Learned estimates of DFT results for known or invented materials.

* Mg$_{6}$PdO$_{8}$ (magnesium palladium oxide) (Fm$\bar{3}$m, cubic), O diffusion via vacancies, ion charge: -2, path: the easiest: ML-HSE06 on a learned potential's paths E$_{m}$ 2.01 eV
* LaNi$_{4}$O$_{8}$ (lanthanum nickel oxide) (Cmc2$_{1}$, orthorhombic), La diffusion via vacancies, ion charge: 2, path: the easiest: ML-r²SCAN+U on a learned potential's paths E$_{m}$ 2.09 eV
* bixbyite gadolinium oxide, Gd diffusion via vacancies, ion charge: 3, path: the easiest: ML-HSE06 on a learned potential's paths E$_{m}$ 2.45 eV
* TaNb$_{6}$Pd intermetallic (Pm$\bar{3}$, cubic), Pd diffusion via vacancies, path: the easiest: ML-r²SCAN on a learned potential's paths E$_{m}$ 2.24 eV
* HoScS$_{3}$ (holmium scandium sulfide) (Pnma, orthorhombic), Sc diffusion via vacancies, ion charge: 2, path: the easiest: ML-HSE06 on a learned potential's paths E$_{m}$ 1.54 eV
* RhRu$_{2}$O$_{6}$ (rhodium ruthenium oxide) (P$\bar{3}$1m, trigonal), interstitial Rh (Rh$_{\mathrm{i}}$) diffusion, ion charge: 2, path: the easiest: ML-HSE06 on a learned potential's paths E$_{m}$ 1.27 eV
* Co$_{8}$GaBi intermetallic (I4/mmm, tetragonal), Co diffusion via vacancies, path: the easiest: ML-r²SCAN+rVV10 on a learned potential's paths E$_{m}$ 1.00 eV
* In$_{24}$Al$_{7}$SbP$_{32}$ (P$\bar{4}$3m, cubic), In diffusion via vacancies, ion charge: 3, path: the easiest: ML-r²SCAN on a learned potential's paths E$_{m}$ 1.60 eV
* Ta$_{5}$Si$_{6}$ (tantalum silicide) (P4/mbm, tetragonal), Ta diffusion via vacancies, path: the easiest: ML-r²SCAN on a learned potential's paths E$_{m}$ 3.22 eV
* Mg$_{2}$BN$_{2}$Br (P$\bar{6}$m2, hexagonal), N diffusion via vacancies, ion charge: 1, path: the easiest: ML-r²SCAN+rVV10 on a learned potential's paths E$_{m}$ 1.50 eV
* PtSi2 (Fm-3m), Si migration by the interstitial mechanism, path: the easiest: ML-r²SCAN on a learned potential's paths E$_{m}$ 0.58 eV
* Zn$_{7}$NiSe$_{7}$S (R3m, rhombohedral), interstitial Zn (Zn$_{\mathrm{i}}$) diffusion, ion charge: 2, path: the easiest: ML-HSE06 on a learned potential's paths E$_{m}$ 0.54 eV
* Zn$_{2}$Ge$_{2}$AsP$_{3}$ (P$\bar{1}$, triclinic), interstitial Zn (Zn$_{\mathrm{i}}$) diffusion, ion charge: 2, path: the easiest: ML-r²SCAN on a learned potential's paths E$_{m}$ 0.41 eV
* WPtBe$_{4}$ intermetallic (F$\bar{4}$3m, cubic), interstitial Be (Be$_{\mathrm{i}}$) diffusion, path: the easiest: ML-r²SCAN on a learned potential's paths E$_{m}$ 0.33 eV
* Ba2CuUO6 (Fm-3m), Cu migration by the interstitial mechanism, charge: 2, path: the easiest: ML-r²SCAN on a learned potential's paths E$_{m}$ 0.51 eV
* La$_{5}$Ta$_{3}$Ti$_{3}$TeO$_{20}$ (C2, monoclinic), O diffusion via vacancies, ion charge: -2, path: the easiest: ML-HSE06 on a learned potential's paths E$_{m}$ 0.79 eV